Learned estimates of DFT results for materials that may not exist

crystal	functional	result
Fm-3m Li2O(111) on Immm CsO(011)	ML-r2SCAN+rVV10 with HSE06 band edges	conduction-band edge of Li2O above that of CsO 1.1 eV
RuSi (110)/Si (110) heterointerface	ML-r2SCAN+rVV10 with HSE06 band edges	conduction-band edge of RuSi above that of Si 0.0 eV